Surrogate-model predictions

ML-r²SCAN+rVV10 gives Fm-3m HfO2(110) on R3m CsGeI3(11-20) a work of separation of 0.3 J/m2.
ML-r²SCAN+rVV10 predicts that YScO3(110) (Pnma) grown on BiTaO4(010) (Pnna) has a work of separation of 1.2 J/m2.
ML-r²SCAN+rVV10 predicts that Th(100) (Fm-3m) grown on TaO2(100) (P42/mnm) has a work of separation of 2.1 J/m2.
ML-r²SCAN+rVV10 predicts that P21/m TaS3(10-1) on Pm-3m SmRh(110) has a work of separation of 2 J/m2.
ML-r²SCAN+rVV10 gives Co(100) (Fm-3m) grown on CoGe(110) (C2/m) a work of separation of 3.7 J/m2.
ML-r²SCAN+rVV10 predicts that Ru(10-10) (P63/mmc) grown on Ta5Si3(110) (I4/mcm) has a work of separation of 5.5 J/m2.
ML-r²SCAN+rVV10 predicts that Ti6Ge5(110) (Ibam) grown on Mg(0001) (P63/mmc) has a work of separation of 2 J/m2.
ML-r²SCAN+rVV10 predicts that the Y(0001)/SiC(110) (zinc blende structure) interface (remark: this method failed its lab check) has a work of separation of 3.6 J/m2.
ML-r²SCAN+rVV10 gives Y2C(0001) (R-3m) grown on FeAl3Si2(100) (Pbcn) a work of separation of 2.5 J/m2.
ML-r²SCAN+rVV10 gives Fm-3m Al(111) on Fm-3m TaC(100) a work of separation of 1.6 J/m2.
ML-r²SCAN+rVV10 predicts that VTc(110) (Pm-3m) grown on VS4(11-1) (C2/c) (remark: this method failed a lab check: work of separation) has a work of separation of 3 J/m2.
ML-r²SCAN+rVV10 gives TaP(001) (I41md) grown on Ag2O(100) (Pn-3m) (remark: this method failed a lab check: work of separation) a work of separation of 4.8 J/m2.